Machine-learning estimates, not calculations

Compound; Theory; Ideal work of separation [J/m²]
NaCl-type TbTe (100) on top of monoclinic CuAl (11-2); estimated r2SCAN+rVV10; 1.3
rutile-type IrO₂ (100) on top of cubic CoSi (110); estimated r2SCAN+rVV10; 3.7